Task: estimate the ML-r2SCAN result for the (100) facet of Mn$_{3}$Ni$_{2}$Pt$_{3}$ (space group Immm).
Answer: work function 4.4 eV

Q: What does ML-r2SCAN+rVV10 give for amorphous boron yttrium silicon oxide (B$_{0.78}$Y$_{0.16}$Si$_{0.06}$O$_{1.53}$) (remark: a learned potential made the glass)?
A: The E is 56 GPa.

Task: estimate the ML-r2SCAN result for Sr$_{2}$ZrO$_{4}$ (space group Pbam) (remark: without LO-TO splitting).
Answer: top zone-centre optical mode 616 cm⁻¹

Task: estimate the ML-HSE06 result for Li on Sr's site in Sr2Bi2O5 (space group P21/m) (remark: further charges may be stable).
Answer: (0/-1) CTL above the VBM 0.8 eV

Task: estimate the ML-r2SCAN result for the (0001) surface of Co4Pt3 (space group R-3m).
Answer: work function 5.1 eV

Task: estimate the ML-r2SCAN result for Sr$_{3}$Co$_{2}$Ge$_{7}$ (space group Cmmm).
Answer: unscreened plasma frequency 3.2 eV

Task: estimate the ML model of the study of adsorption in HSE06+D4 (starting from r2SCAN's structures) result for the (10$\bar{1}$) facet of Ga$_{5}$IrSi$_{3}$O$_{15}$ (space group P$\bar{1}$).
Answer: ΔE_H* (HSE06+D4) -0.5 eV

Task: estimate the ML-HSE06 result for YBiAl2O6 (space group P2/c).
Answer: predicted bandgap 4.3 eV

Task: estimate the ML-r2SCAN+rVV10 with HSE06 band edges result for SiO$_{2}$(100) (I$\bar{4}$2d) grown on γ-AgI(110).
Answer: valence band offset (SiO$_{2}$ relative to AgI) -3.5 eV

Task: estimate the ML-r2SCAN with HSE06 band edges result for the Li$_{\mathrm{Zn}}$ defect in CaZn$_{2}$As$_{2}$ (space group P$\bar{3}$m1) (in the growth environment that most promotes this defect) (remark: further charges may be stable).
Answer: formation energy with the Fermi level at midgap -0.6 eV

Task: estimate the ML-r2SCAN result for ScCo$_{2}$Tl (space group Pmma).
Answer: E$_{form}$ -0.2 eV per atom

Task: estimate the ML-r2SCAN result for amorphous Si46La28Ta26 oxide (remark: a learned potential made the glass).
Answer: predicted bandgap energy with band tails included 4.1 eV

Q: What does ML-HSE06 with spin–orbit coupling give for Al$_{0.5625}$In$_{0.4375}$As/Al$_{0.25}$Ga$_{0.75}$As$_{0.5}$Sb$_{0.5}$, pseudomorphic on In$_{0.4375}$Ga$_{0.5625}$As(001) (remark: this method failed a lab check)?
A: The valence band offset (In$_{0.4375}$Al$_{0.5625}$As relative to Al$_{0.25}$Ga$_{0.75}$As$_{0.5}$Sb$_{0.5}$) is -0.6 eV.

Task: estimate the ML-r2SCAN result for a-SiO$_{2}$/a-HfO$_{2}$ (oxide layer: 75% Ta + 25% P) (remark: a learned potential made the glass; this method failed a lab check; the HfO2 is largely crystalline).
Answer: threshold voltage shift ΔV$_{th}$ -0.31 V

Q: What does ML-r2SCAN+rVV10 with HSE06 band edges give for the single-layer SnS/ZrC(100) interface (remark: this method failed a lab check)?
A: The E$_{c}$ − E$_{F}$ at the interface is 1.2 eV.

Q: What does ML-r2SCAN+rVV10 give for amorphous Zr96O4 at 2.423 g/cm³ (remark: a learned potential made the glass)?
A: The E is 78 GPa.